Surrogate-model predictions

zinc-blende InP, strontium at an indium site beside potassium substituting for indium | ML-estimated HSE06 (remark: shallow levels aren't counted) | location of ε(0/-1) above the valence band edge 0.2 eV
m-ZrO2, substitutional Ag on the Zr site adjacent to Sn at a site normally held by Zr | ML-HSE06 | binding energy (positive if they attract) (Ag_Zr(-3) + Sn_Zr(0) → Ag_Zr–Sn_Zr(-3)) 0.2 eV
BAs, Ag_B with a neighbouring V_B in charge state +1, zinc-blende | surrogate r2SCAN | migration barrier 3.3 eV
monoclinic HfO2, Cu_Hf-C_i pair | ML-predicted HSE06 | energy gain upon Cu_Hf(-3) + C_i(-2) → Cu_Hf–C_i(-5) -0.34 eV